Surrogate-model predictions

| Formula | Space group | System | Method | Remark | Result |
|---|---|---|---|---|---|
| β-Ga₂O₃ | - | Zr dopant on a Ga site complexed with Be at an interstitial site | ML-predicted HSE | shallow levels aren't counted | (3+/1+) CTL above the VBM 3.6 eV |
| alpha-quartz SiO₂ | P3₂21 | Mg dopant on a Si site complexed with Cu at an interstitial site | ML-HSE | shallow levels aren't counted | (1-/3-) CTL above the VBM 7.49 eV |
| tetragonal SrTiO₃ | - | Cu dopant on a Sr site complexed with a Na dopant on a Sr site | estimated HSE | shallow levels aren't counted | (1-/2-) CTL above the VBM 1.18 eV |
| monoclinic HfO₂ | - | interstitial Cu diffusion, neutral charge state | ML-predicted r²SCAN | - | migration barrier 1.99 eV |
| rutile SnO₂ | P4₂/mnm | Ti dopant on a Sn site complexed with Cu at an interstitial site | ML-predicted HSE | - | E_b for Ti_Sn⁰ + Cuᵢ¹⁺ -> (Ti_Sn–Cuᵢ)¹⁺ (positive if bound) 0.43 eV |
| beta-Si₃N₄ | - | Zr dopant on a Si site complexed with Be at an interstitial site | ML-HSE | - | E_b for neutral pair from neutral constituents (positive if bound) 1.25 eV |
| sapphire (Al₂O₃) | - | Ag dopant on an Al site complexed with a Zr dopant on an Al site | ML-HSE | shallow levels aren't counted | (2-/3-) CTL above the VBM 7.98 eV |
| zinc blende GaAs | F4̄3m | B dopant on a Ga site complexed with a Be dopant on a Ga site | ML-HSE | - | E_b for neutral pair from neutral constituents (positive if bound) -0.07 eV |
| c-BN | - | C dopant on a N site complexed with Mn at an interstitial site | estimated HSE | - | E_b for neutral pair from neutral constituents (positive if bound) 4.81 eV |
| 2H-WS₂ | P6₃/mmc | Sb dopant on a W site complexed with a vacant W site | ML-HSE | - | E_b for Sb_W¹⁻ + Va_W⁰ -> (Sb_W–Va_W)¹⁻ (positive if bound) 0.44 eV |
| wurtzite GaN | P63mc | vacancy of N next to a vacancy of N | estimated HSE | - | E_b for neutral pair from neutral constituents (positive if bound) 1.07 eV |
| rock salt MgO | - | In dopant on a Mg site complexed with a Li dopant on a Mg site | surrogate HSE | - | E_b for In_Mg¹⁺ + Li_Mg⁰ -> (In_Mg–Li_Mg)¹⁺ (positive if bound) 0.1 eV |
| tetragonal SnO | - | interstitial In diffusion, 3+ charge state | ML-predicted r²SCAN | - | migration barrier 0.8 eV |
| zinc blende SiGe | - | Ag dopant on a Ge site complexed with F at an interstitial site, ordered alloy | ML-predicted HSE | shallow levels aren't counted | (0/1-) CTL above the VBM 0.56 eV |
| 3C-SiC | - | diffusion of the Mo_Si-Va_Si complex, 1+ charge state | surrogate HSE | - | migration barrier 6.09 eV |
| HfZrO₄ | Pc | F dopant on an O site complexed with a Li dopant on a Hf site, ordered alloy | estimated HSE | - | E_b for F_O¹⁺ + Li_Hf⁰ -> (F_O–Li_Hf)¹⁺ (positive if bound) 0.67 eV |